Estimates for ideal, clean interfaces

ML-estimated r²SCAN+rVV10 gives NaHoS₂ (0001) (R-3m) deposited on InGaO₃ (0001) (P6₃/mmc) a work of separation of 0.9 J/m².
ML-estimated r²SCAN+rVV10 gives Ru₇B₃ (0001) (P6₃mc) deposited on TlSbTe₂ (0001) (R-3m) (remark: this method failed a lab check: work of separation) a work of separation of 1.9 J/m².
ML-estimated r²SCAN+rVV10 predicts that Ama2 Sr2SnS4(100) on R-3m RbSmS2(0001) has a work of separation of 0.7 J/m².
ML-estimated r²SCAN+rVV10 predicts that Fm-3m NiSi2(111) on I41/amd Mo2N(100) has a work of separation of 2.7 J/m².